{"compound": "amorphous Ba2Lu2O5 on 4H-SiC", "method": "ML-r²SCAN with hybrid band edges", "remark": "a learned potential made the glass; this method failed a lab check", "conduction band offset (Ba2Lu2O5 relative to 4H-SiC) [eV]": -0.16}
{"compound": "amorphous Dy0.7Al0.3O0.91N0.39 on Si", "method": "ML-r²SCAN with hybrid band edges", "remark": "a learned potential made the glass; this method failed a lab check; 4f levels left out", "conduction band offset (Dy0.7Al0.3O0.91N0.39 relative to Si) [eV]": 1.29}
{"compound": "Al0.8Sc0.2O0.91N0.39/ML MoS2 interface", "method": "ML-r²SCAN with hybrid band edges", "remark": "a learned potential made the glass; this method failed a lab check", "conduction band offset (Al0.8Sc0.2O0.91N0.39 relative to MoS2) [eV]": 2.16}
{"compound": "LuBO3/GaN interface", "method": "ML-r²SCAN with hybrid band edges", "remark": "a learned potential made the glass; this method failed a lab check", "conduction band offset (LuBO3 relative to GaN) [eV]": 2.79}
{"compound": "AlO0.33N0.78/InP interface", "method": "ML-r²SCAN with hybrid band edges", "remark": "a learned potential made the glass; this method failed a lab check", "conduction band offset (Al1O0.33N0.78 relative to InP) [eV]": 1.92}
{"compound": "amorphous P2O5 on GaAs", "method": "ML-r²SCAN with hybrid band edges", "remark": "a learned potential made the glass; this method failed a lab check", "conduction band offset (P2O5 relative to GaAs) [eV]": 3.91}
{"compound": "amorphous Zn0.6Zr0.4O0.85N0.37 on GaN", "method": "ML-r²SCAN with hybrid band edges", "remark": "a learned potential made the glass; this method failed a lab check", "conduction band offset (Zn0.6Zr0.4O0.85N0.37 relative to GaN) [eV]": 0.37}
{"compound": "Mg0.6Ti0.4O1.97N0.22/4H-SiC interface", "method": "ML-r²SCAN with hybrid band edges", "remark": "a learned potential made the glass; this method failed a lab check", "conduction band offset (Mg0.6Ti0.4O1.97N0.22 relative to 4H-SiC) [eV]": 0.00}
{"compound": "Y0.9Hf0.1O1.55/Ge7Sn interface", "method": "ML-r²SCAN with hybrid band edges", "remark": "a learned potential made the glass; this method failed a lab check", "conduction band offset (Y0.9Hf0.1O1.55 relative to Ge7Sn) [eV]": 2.94}
{"compound": "amorphous Ti0.6Ca0.4O1.6 on monolayer MoTe2", "method": "ML-r²SCAN with hybrid band edges", "remark": "a learned potential made the glass; this method failed a lab check", "conduction band offset (Ti0.6Ca0.4O1.6 relative to MoTe2) [eV]": 1.46}
{"compound": "Mg2P2O7/ML MoS2 interface", "method": "ML-r²SCAN with hybrid band edges", "remark": "a learned potential made the glass; this method failed a lab check", "conduction band offset (Mg2P2O7 relative to MoS2) [eV]": 3.39}
{"compound": "amorphous Zr0.8Ni0.2O1.8 on 4H-SiC", "method": "ML-r²SCAN with hybrid band edges", "remark": "a learned potential made the glass; this method failed a lab check", "conduction band offset (Zr0.8Ni0.2O1.8 relative to 4H-SiC) [eV]": 0.33}
{"compound": "P0.6Al0.4O2.1/4H-SiC interface", "method": "ML-r²SCAN with hybrid band edges", "remark": "a learned potential made the glass; this method failed a lab check", "conduction band offset (P0.6Al0.4O2.1 relative to 4H-SiC) [eV]": 3.37}
{"compound": "amorphous Si0.6Sn0.4O2 on monolayer MoS2", "method": "ML-r²SCAN with hybrid band edges", "remark": "a learned potential made the glass; this method failed a lab check", "conduction band offset (Si0.6Sn0.4O2 relative to MoS2) [eV]": 0.38}
{"compound": "amorphous Sc0.7Mg0.3O1.35 on Si", "method": "ML-r²SCAN with hybrid band edges", "remark": "a learned potential made the glass; this method failed a lab check", "conduction band offset (Sc0.7Mg0.3O1.35 relative to Si) [eV]": 1.71}
{"compound": "amorphous Sc0.7La0.3O1.5 on 4H-SiC", "method": "ML-r²SCAN with hybrid band edges", "remark": "a learned potential made the glass; this method failed a lab check", "conduction band offset (Sc0.7La0.3O1.5 relative to 4H-SiC) [eV]": 0.43}
{"compound": "TiZrO4/InP interface", "method": "ML-r²SCAN with hybrid band edges", "remark": "a learned potential made the glass; this method failed a lab check", "conduction band offset (TiZrO4 relative to InP) [eV]": 1.52}
{"compound": "Si0.6Hf0.4O1.45N0.36/GaN interface", "method": "ML-r²SCAN with hybrid band edges", "remark": "a learned potential made the glass; this method failed a lab check", "conduction band offset (Si0.6Hf0.4O1.45N0.36 relative to GaN) [eV]": 2.65}
{"compound": "Ti0.8Si0.2O2/InGaAs2 interface", "method": "ML-r²SCAN with hybrid band edges", "remark": "a learned potential made the glass; this method failed a lab check", "conduction band offset (Ti0.8Si0.2O2 relative to InGaAs2) [eV]": 1.74}
{"compound": "amorphous Ta0.7Ti0.3O2.35 on 4H-SiC", "method": "ML-r²SCAN with hybrid band edges", "remark": "a learned potential made the glass; this method failed a lab check", "conduction band offset (Ta0.7Ti0.3O2.35 relative to 4H-SiC) [eV]": 0.11}
{"compound": "amorphous Hf0.8B0.2O1.9 on GaN", "method": "ML-r²SCAN with hybrid band edges", "remark": "a learned potential made the glass; this method failed a lab check", "conduction band offset (Hf0.8B0.2O1.9 relative to GaN) [eV]": 2.20}
{"compound": "Ta0.6Am0.4O2.1/ML MoS2 interface", "method": "ML-r²SCAN with hybrid band edges", "remark": "a learned potential made the glass; this method failed a lab check", "conduction band offset (Ta0.6Am0.4O2.1 relative to MoS2) [eV]": 1.82}
{"compound": "GaScO3/ML MoS2 interface", "method": "ML-r²SCAN with hybrid band edges", "remark": "a learned potential made the glass; this method failed a lab check", "conduction band offset (GaScO3 relative to MoS2) [eV]": 1.72}
{"compound": "Ga0.7Zr0.3O1.65/Ge interface", "method": "ML-r²SCAN with hybrid band edges", "remark": "a learned potential made the glass; this method failed a lab check", "conduction band offset (Ga0.7Zr0.3O1.65 relative to Ge) [eV]": 1.15}
{"compound": "amorphous Dy0.9Si0.1O1.55 on 4H-SiC", "method": "ML-r²SCAN with hybrid band edges", "remark": "a learned potential made the glass; this method failed a lab check; 4f levels left out", "conduction band offset (Dy0.9Si0.1O1.55 relative to 4H-SiC) [eV]": 0.23}
{"compound": "Sc0.6Y0.4O1.5/4H-SiC interface", "method": "ML-r²SCAN with hybrid band edges", "remark": "a learned potential made the glass; this method failed a lab check", "conduction band offset (Sc0.6Y0.4O1.5 relative to 4H-SiC) [eV]": 0.38}
{"compound": "P0.8Y0.2O2.3/ML WSe2 interface", "method": "ML-r²SCAN with hybrid band edges", "remark": "a learned potential made the glass; this method failed a lab check", "conduction band offset (P0.8Y0.2O2.3 relative to WSe2) [eV]": 2.36}
{"compound": "Si0.7Ge0.3O1.7/GaN interface", "method": "ML-r²SCAN with hybrid band edges", "remark": "a learned potential made the glass; this method failed a lab check", "conduction band offset (Si0.7Ge0.3O1.7 relative to GaN) [eV]": 2.76}
{"compound": "amorphous GaYO3 on monolayer WSe2", "method": "ML-r²SCAN with hybrid band edges", "remark": "a learned potential made the glass; this method failed a lab check", "conduction band offset (GaYO3 relative to WSe2) [eV]": 1.29}
{"compound": "Ba0.6Nd0.4O1.2/InGaAs2 interface", "method": "ML-r²SCAN with hybrid band edges", "remark": "a learned potential made the glass; this method failed a lab check; 4f levels left out", "conduction band offset (Ba0.6Nd0.4O1.2 relative to InGaAs2) [eV]": 2.01}
{"compound": "Al0.8Ta0.2O1.7/4H-SiC interface", "method": "ML-r²SCAN with hybrid band edges", "remark": "a learned potential made the glass; this method failed a lab check", "conduction band offset (Al0.8Ta0.2O1.7 relative to 4H-SiC) [eV]": 0.92}
{"compound": "Ti0.9Sm0.1O1.19N0.51/ML MoS2 interface", "method": "ML-r²SCAN with hybrid band edges", "remark": "a learned potential made the glass; this method failed a lab check; 4f levels left out", "conduction band offset (Ti0.9Sm0.1O1.19N0.51 relative to MoS2) [eV]": 0.55}